Calculated results with some random noise added

{"compound": "monoclinic HfO2", "system": "Sn at a Hf site paired with a vacancy on the Hf site", "method": "approximate HSE06", "remark": "some electrons of Sn_Hf–v_Hf(-6) may be the host's own; Sn_Hf–v_Hf(-6) may not be converged; Sn_Hf–v_Hf can rearrange into a lower defect; the host may rearrange around Sn_Hf–v_Hf(-6); v_Hf(-4) may not be converged", "energy lowering upon pairing, Sn_Hf(-2) + v_Hf(-4) → Sn_Hf–v_Hf(-6) [eV]": -0.79}
{"compound": "α-Al2O3", "system": "substitutional Ge on the Al site with the Zn-on-Al substitution as its nearest neighbour", "method": "approximate HSE06", "remark": "some electrons of Ge_Al–Zn_Al(-4) may be the host's own; Ge_Al–Zn_Al(-4) may not be converged", "-2/-4 thermodynamic level (from VBM) [eV]": 8.28}
{"compound": "2H-MoS2", "space_group": "P63/mmc", "system": "complex of N on the S site and Se replacing a S atom", "method": "approximate HSE06", "remark": "N_S–Se_S(-1) has its parts in two layers", "pair binding energy for a Fermi level at mid-gap [eV]": -0.13}
{"compound": "quartz-type GeO2", "system": "complex of aluminum replacing a germanium atom and aluminum at a germanium site", "method": "approximate HSE06", "remark": "the host may rearrange around Al_Ge–Al_Ge(0)", "binding energy in the neutral charge state [eV]": 0.9}